Estimated by a model fitted to DFT

{"compound": "InGaZnO4", "space_group": "P2/m", "system": "one Be atom in place of a host In atom paired with O occupying one Ga site at nearest-neighbour distance, an ordered alloy", "method": "ML-estimated HSE06", "binding energy (positive if they attract) (Be_In(0) + O_Ga(+2) → Be_In–O_Ga(+2)) [eV]": 0.74}
{"compound": "C", "space_group": "Fd-3m", "system": "Zn substituting for C adjacent to Al substituting for C", "method": "ML-predicted HSE06", "remark": "shallow levels aren't counted", "transition level above valence band (0/-1) [eV]": 1.91}
{"compound": "bromellite (BeO)", "system": "B at a Be site paired with Sr in place of one Be atom", "method": "surrogate HSE06", "remark": "shallow levels aren't counted", "thermodynamic charge transition level (-4/-5) from the valence band [eV]": 9.54}
{"compound": "β-Ga2O3", "system": "nearest-neighbour pair of S substituting for O and the Ni_i defect", "method": "estimated HSE06", "binding energy (positive if they attract) (S_O(+4) + Ni_i(+2) → S_O–Ni_i(+6)) [eV]": -1.93}
{"compound": "hexagonal La2O3", "system": "Si atom at an interstitial site in the +2 charge state", "method": "ML-HSE06", "energy barrier for diffusion (excluding formation) [eV]": 1.42}
{"compound": "MgO", "space_group": "Fm-3m", "system": "nearest-neighbour configuration of the La-on-Mg substitution and Be at an interstitial site", "method": "ML-estimated HSE06", "pair binding energy (La_Mg(+1) + Be_i(+2) → La_Mg–Be_i(+3)) [eV]": -0.88}
{"compound": "anatase TiO2", "system": "Mn_Ti-Cu_i pair", "method": "ML-estimated HSE06", "E_B (neutral) [eV]": 1.68}
{"compound": "diamond-cubic Ge", "space_group": "Fd-3m", "system": "complex of interstitial C and a single In atom replacing Ge at nearest-neighbour separation", "method": "ML-HSE06", "energy gain upon In_Ge(-1) + C_i(+1) → In_Ge–C_i(0) [eV]": 0.76}